orthorhombic As3 Pd5 (space group Pmc2₁) by ML-r²SCAN+rVV10 → bulk modulus 144 GPa
hexagonal N1 Sb1 Sc1 (space group P6̄2c) by ML-DFT-r2SCAN → bulk modulus 83 GPa
monoclinic Ba8 Mn8 O23 (space group Cm) by ML-r²SCAN+U → bulk modulus 101 GPa
hexagonal Co1 Sb3 Th5 (space group P6₃/mcm) by ML-r²SCAN+rVV10 → bulk modulus 91 GPa